Approximate values: calculated results with some random noise added.

In the case of Al for Si in plane 2 (site 2, with 4 Si as neighbours) at a contact of amorphous Ti0.33Si0.67 on Si, sample 4, the segregation energy relative to the bulk from approximate r2SCAN (VASP, relaxed) is about -0.5 eV.
For the migration barrier in all three dimensions of Fe hopping between interstitial positions in zincblende GaAs (+1 charge state, unpaired electrons: 3) (remark: The search reached its limit of time before it had tried every likely hop, so a lower path is likelier than usual), approximate r²SCAN yields 0.31 eV.
Within approximate HSE06+SOC (Ansatz), the shift in the Schottky barrier for electrons for an amorphous Ti<sub>0.33</sub>Si<sub>0.67</sub> contact on Si (sample 3) with Sn at void site 2 of the film, next to 2 Ti and 6 Si atoms comes to about 0.1 eV.
Entry for the complex formed by a vacancy on the O sublattice and a H interstitial defect in cuprite (Cu<sub>2</sub>O) (remark: the atom fills the vacancy): approximate r²SCAN metastable E(+1/0) - E<sub>VBM</sub> = about 0.24 eV.
For a system consisting of Ga in place of Ge or Si at the interface of Si0.75Ge0.25 on Si(110) (0.6×10¹⁴ per cm²) (remark: the alloy is an ordered stand-in), the approximate r²SCAN energy of segregation from the silicon interior to the interface is about -0.10 eV.
If approximate r2SCAN with HSE06 band edges is used for CoSi on AlSb(110) (remark: this method failed a lab check: a barrier's change between two contacts on one III–V crystal; this method failed a lab check: a barrier's change between two nitrides or other such compounds on Si or Ge), the resulting E<sub>c</sub> − E<sub>F</sub> at the interface is 0.59 eV.
The approximate r²SCAN value of the migration barrier in all three dimensions for C hopping between interstitial positions in fcc Rh is about 1.47 eV.
Within the approximate r²SCAN approximation, the energy of segregation from the germanium interior to the interface for Pb replacing Ge or Si at the interface between Ge and the Si(001) substrate (areal density 1.69 × 10¹⁴ cm⁻²) takes the value 0.01 eV.
Approximate r2SCAN+rVV10 with HSE06 band edges hole barrier from the film into the substrate for Amm2 BaTiO3(010) on F-43m InSb(110): -2.1 eV.
Estimated migration barrier along [1 0 0] for C hopping between interstitial positions in ordered ferroelectric HfZrO<sub>4</sub> (-2 charge state) (approximate r²SCAN): 1.2 eV.
Based on approximate r²SCAN, the migration energy barrier E<sub>m</sub> parallel to the (0 0 1) plane for Fe migration by the interstitial mechanism in SiC (P63mc, 4H, charge +2) (remark: At the highest saddle the closed shell isn't the lowest electronic state; If the spin changes on the way, to 4 unpaired electrons, the barrier in r2SCAN could be as low as 2.48 eV; If the spin changes on the way, to 4 unpaired electrons, the barrier in HSE06 could be as low as 2.27 eV; If the spin changes on the way, to 2 unpaired electrons, the barrier in r2SCAN in the smaller cell could be as low as 2.63 eV) is estimated at 2.98 eV.
